Neural-network predictions (not simulated directly)

Calculations on Ga13Rh3 (Amm2) with ML-DFT (r2SCAN) yield a small-sphere absorption in water over the 700–1350 nm range of 3.27 μm²/μm³.